These calculated values have been blurred a little, so none is exact

compound & case & theory & migration barrier (in all three dimensions) [eV] \\
\hline
zinc-blende ZnS & interstitially diffusing Au in charge state +1 & approximate HSE06 & 0.9 \\